{"formula": "Hf(0001) coating on YF₃(001)", "xc": "ML-r2SCAN+rVV10", "remark": "this method failed a lab check", "interfacial work of separation [J m-2]": 1.24}
{"formula": "SmMgRu₂Sn₂", "sg": "P-4m2", "case": "(112)-oriented surface", "xc": "ML-DFT-r2SCAN", "workfunction [eV]": 4.04}
{"formula": "Mg4P6N12S", "sg": "I-43m", "case": "C on N's site", "xc": "ML-DFT-HSE06", "remark": "further charges may be stable", "transition level ε(−1/0) measured from the VBM [eV]": 2.62}
{"formula": "Al2GeSe", "sg": "I-42d", "case": "Ga on Al's site, in the growth that favours it most", "xc": "ML-r2SCAN+rVV10 with HSE06 band edges", "remark": "further charges may be stable", "formation energy ΔEf with the Fermi level at the center of the bandgap [eV]": 0.35}
{"formula": "Pt(110)/Ti(10-10)", "xc": "ML-r2SCAN+rVV10", "remark": "this method failed a lab check", "interfacial work of separation [J m-2]": 6.63}
{"formula": "amorphous SiC₀.₂₈₂ (ρ = 2.525 g/cm³)", "xc": "ML-r2SCAN+rVV10", "remark": "a learned potential made the glass", "elastic modulus [GPa]": 156}
{"formula": "LiF(100)/cubic C(111)", "xc": "ML-r2SCAN+rVV10", "remark": "this method failed a lab check", "interfacial work of separation [J m-2]": 0.55}
{"formula": "SrBeSe₂", "sg": "I-42d", "case": "(102)-oriented surface, from the bulk band edges", "xc": "ML-r2SCAN+rVV10", "IP [eV]": 5.00}
{"formula": "Cs₂Ba₂V₂Bi₂MoO₁₄", "sg": "C222", "xc": "ML-DFT-r2SCAN", "bulk modulus [GPa]": 47.1}
{"formula": "BeP₂O₆", "sg": "C222₁", "xc": "ML-DFT-r2SCAN", "hole mass [m_e]": 5.1}
{"formula": "PaGeV₂O₈", "sg": "Cmm2", "xc": "ML-DFT-HSE06", "predicted band-gap energy [eV]": 2.18}
{"formula": "In₀.₂₅Ga₀.₇₅As₀.₁₂₅Sb₀.₈₇₅/In₀.₁₈₇₅Al₀.₈₁₂₅As₀.₈₇₅Sb₀.₁₂₅ heterostructure, coherently strained to (001)-oriented InAs", "xc": "ML-HSE06 + spin-orbit coupling", "remark": "this method failed a lab check", "ΔEv (In₀.₂₅Ga₀.₇₅As₀.₁₂₅Sb₀.₈₇₅ relative to In₀.₁₈₇₅Al₀.₈₁₂₅As₀.₈₇₅Sb₀.₁₂₅) [eV]": 0.70}